Rough figures, taken from calculations and perturbed at random

- diamond cubic Si (space group Fd-3m), Sb_Si-Si_i pair: approximate HSE06 binding energy (positive if they attract) (Sb_Si(+1) + Si_i(-1) → Sb_Si–Si_i(0)) 0.53 eV
- baddeleyite-type HfO2, complex of the Nb-on-Hf substitution and a single Mg atom replacing Hf at nearest-neighbour separation: approximate HSE06 (remark: the host may rearrange around Mg_Hf–Nb_Hf(+1)) fixed-charge binding energy for Mg_Hf(0) + Nb_Hf(+1) → Mg_Hf–Nb_Hf(+1) 0.26 eV